{"formula": "monolayer BiOBr on PdTe2", "xc": "ML-r2SCAN+rVV10", "unrelaxed work of separation [J/m²]": 0.22}
{"formula": "La₂Si₂O₇", "sg": "C2/m", "case": "P replacing Si, in the growth environment that most promotes this defect", "xc": "ML-r2SCAN with HSE06 band edges", "remark": "further charges may be stable", "formation energy with Fermi level in mid gap [eV]": -0.03}
{"formula": "TaNb₄GaCoMo", "sg": "P4mm", "xc": "ML-r²SCAN", "formation energy [eV/atom]": -0.13}
{"formula": "LaScₓIn₁₋ₓO₃ (x = 0.5)/BaₓPb₁₋ₓZrO₃ (x = 0.5) interface on PbSnO₃(001)", "xc": "an ML model of a dielectric-dependent hybrid + SOC", "remark": "this method failed a lab check", "hole barrier from the first layer into the second [eV]": -0.58}
{"formula": "BaRh4Sb2O12", "sg": "I4/m", "xc": "ML-r²SCAN", "electronic permittivity": 6.10}
{"formula": "ScO(OH)", "sg": "Pnma", "xc": "ML-r2SCAN+U and HSE06", "static dielectric constant": 12.0}
{"formula": "Na₂RaSnI₂Cl₄", "sg": "P2₁/c", "case": "O replacing Cl", "xc": "an ML model of the study of a defect (r2SCAN+rVV10, against HSE06's band edges, with one trapped carrier's self-interaction removed)", "remark": "further charges may be stable", "defect's formation energy in mid-gap, under the growth that favours it [eV]": 0.88}
{"formula": "C₉H₁₄N₂O₂S", "sg": "P1̄", "case": "(111) surface", "xc": "ML-r2SCAN+rVV10", "ionization energy [eV]": 5.35}
{"formula": "ZrRuBeSi", "sg": "F4̄3m", "xc": "ML-r²SCAN", "hole mass [m_e]": 0.58}
{"formula": "Si", "sg": "P63/mmc", "case": "Al on Si's site", "xc": "ML-r2SCAN with HSE06 band edges", "remark": "further charges may be stable", "transition level above valence band (0/-1) [eV]": 0.03}
{"formula": "TiN(001) on top of Si-terminated FeSi-structured CoSi(111)", "xc": "ML-r2SCAN+rVV10", "remark": "this method failed a lab check", "work of separation [J/m²]": 2.27}
{"formula": "Ta6Al7", "sg": "R-3m", "case": "neutral Ta vacancy, Ta-rich", "xc": "ML-r²SCAN", "formation energy [eV]": 1.86}
{"formula": "Fm-3m BaTe(100) on Fm-3m BaO(100)", "xc": "ML-r2SCAN+rVV10 with HSE06 band edges", "valence offset (film less substrate) [eV]": 0.94}
{"formula": "ZrNbMn₂", "sg": "I4/mmm", "case": "(100) surface", "xc": "ML-r²SCAN", "work function [eV]": 3.87}
{"formula": "AlO", "sg": "Immm", "xc": "ML-r²SCAN", "bulk modulus [GPa]": 117}
{"formula": "Mn2BiTaO6", "sg": "R3", "xc": "ML-r2SCAN+U", "bulk modulus [GPa]": 131}
{"formula": "In₃Ru/a-HfO₂ stack", "xc": "ML-r²SCAN", "remark": "a learned potential made the glass", "unrelaxed work of separation [J/m²]": 0.48}
{"formula": "Sc15Si2GeSe12", "sg": "P321", "xc": "ML-r²SCAN", "plasma frequency [eV]": 2.82}
{"formula": "melt-quenched amorphous Sb₃₂Te₃₅Se₃₃ (at.%)", "xc": "ML-r2SCAN with HSE06's shift", "remark": "a learned potential made the glass; this method failed a lab check", "predicted Tauc gap [eV]": 0.82}
{"formula": "Cd₀.₉₃₇₅Zn₀.₀₆₂₅S₀.₅Te₀.₅/Hg₀.₂₅Mg₀.₇₅S₀.₆₂₅Te₀.₃₇₅ interface on CdSe₀.₈₁₂₅S₀.₁₈₇₅(001)", "xc": "ML-HSE06 + SOC", "remark": "this method failed a lab check", "electron barrier from the first layer into the second [eV]": 0.23}
{"formula": "ordered Mg₀.₇₅Zn₀.₂₅Te", "sg": "P4̄3m", "case": "Si replacing Mg", "xc": "ML-r2SCAN+rVV10 with HSE06 band edges", "remark": "further charges may be stable", "transition level above valence band (0/-1) [eV]": 2.53}
{"formula": "Ca₃Os₄Si₂", "sg": "P3̄m1", "case": "(011̄1) surface", "xc": "ML-r2SCAN+rVV10", "surface energy [J/m2]": 1.21}
{"formula": "C6H14N4O6Zn", "sg": "P-1", "xc": "ML-r2SCAN+rVV10", "formation energy [eV/atom]": -0.59}
{"formula": "TlBa₂O₃I", "sg": "P4/nmm", "xc": "ML-r²SCAN", "hole mass [m_e]": 0.87}